SiO$_2$–SrO–Al$_2$O$_3$ glass (74.6 mol% SiO$_2$, 21.8 mol% SrO, 3.6 mol% Al$_2$O$_3$) by ML-r2SCAN+rVV10 (remark: a learned potential made the glass) => density (d) 2.83 g cm⁻³
amorphous Ti83Zr17 by ML-r2SCAN (remark: a learned potential made the glass) => density (d) 5.02 g cm⁻³
amorphous Y92Ta8 oxide by ML-r2SCAN+rVV10 (remark: a learned potential made the glass) => density (d) 5.45 g cm⁻³
Mo$_{63}$B$_{28}$Si$_9$ glass by ML-r2SCAN (remark: a learned potential made the glass) => density (d) 8.53 g cm⁻³
Te$_{36}$Se$_{31}$Ge$_{27}$Sb$_6$ glass by ML-r2SCAN+rVV10 (remark: a learned potential made the glass) => density (d) 4.99 g cm⁻³
HfO$_2$-TeO$_2$-TiO$_2$ glass (molar ratio 61:22:17) by ML-r2SCAN+rVV10 (remark: a learned potential made the glass) => density (d) 7.50 g cm⁻³
Fe$_{48}$P$_{26}$Nb$_{26}$ glass by ML-r2SCAN (remark: a learned potential made the glass) => density (d) 7.27 g cm⁻³
amorphous Zn82W12Ge6 oxide by ML-r2SCAN+rVV10 (remark: a learned potential made the glass) => density (d) 5.86 g cm⁻³
Si$_{48}$Hf$_{28}$Nb$_{20}$Ge$_4$ glass by ML-r2SCAN (remark: a learned potential made the glass) => density (d) 8.47 g cm⁻³
Al$_{0.86}$Zr$_{0.11}$Si$_{0.03}$O$_{0.63}$N$_{0.63}$ glass by ML-r2SCAN+rVV10 (remark: a learned potential made the glass) => density (d) 3.46 g cm⁻³
amorphous Cr83Al17 oxynitride with 16% N by ML-r2SCAN+rVV10 (remark: a learned potential made the glass) => density (d) 4.22 g cm⁻³
Hf$_{0.86}$Lu$_{0.14}$O$_{1.55}$N$_{0.25}$ glass by ML-r2SCAN+rVV10 (remark: a learned potential made the glass) => density (d) 9.67 g cm⁻³